{"compound": "CoH33C30S5N7", "space_group": "P-1", "method": "ML-r2SCAN+rVV10", "hole density of states mass [m_e]": 7.0}
{"compound": "glassy In₂₁.₃Hf₁₃.₄Ga₂.₆O₆₂.₇", "method": "ML-r2SCAN+rVV10", "remark": "a learned potential made the glass", "mean coordination of the cations": 5.80}
{"compound": "ZrAuPdZn", "space_group": "P6/mmm, No. 191", "method": "ML-r²SCAN", "universal anisotropy index": 0.220}
{"compound": "Ba₂CaCuGa₂F₁₄", "space_group": "C2/c, No. 15", "method": "ML-r²SCAN", "mean phonon frequency [cm-1]": 264}